Output of a DFT surrogate.

Crystal	Symmetry	Theory	Hole mass [m₀]
orthorhombic BaPbSn2S6	Pmc21	ML-r²SCAN	1.53
rhombohedral Sr3MnI8	R-3m	ML-r²SCAN+rVV10	1.54